Crystal	Space group	Functional	Real part of the refractive index at 589 nm with the electric field perpendicular to c
Y3O3Te	R-3	ML-r2SCAN shifted to the HSE06 gap	2.61
GaAsO4 (gallium arsenate)	I-4	ML-r2SCAN+U shifted to the HSE06 gap	1.61
K6UTe6	R-3	ML-r2SCAN shifted to the HSE06 gap + SOC	2.45
LaZrO2As	I4mm	ML-r2SCAN shifted to the HSE06 gap + SOC	3.35
TlDyTe2	R-3m	ML-r2SCAN+rVV10 shifted to the HSE06 gap	3.40
Rb2VCl5	P4/mmm	ML-r2SCAN+U+rVV10 shifted to the HSE06 gap	1.71
CaCdTe2	I4mm	ML-r2SCAN+rVV10 shifted to the HSE06 gap	3.27
WOF4	R3m	ML-r2SCAN shifted to the HSE06 gap	1.71
Ca5YBiTe4O16	P4/mmm	ML-r2SCAN shifted to the HSE06 gap + SOC	2.22
6H-Ba3SmRu2O9	-	ML-r2SCAN shifted to the HSE06 gap	2.31
Rh(SeH)Se	R3m	ML-r2SCAN+rVV10 shifted to the HSE06 gap	4.18
CaS2	P63/mmc	ML-r2SCAN+rVV10 shifted to the HSE06 gap	2.21